Estimates, from a fitted model

props['tetragonal MoCo11Sm (space group I4/mmm, tetragonal)']['ML-estimated a lattice parameter'] = '8.70 Å'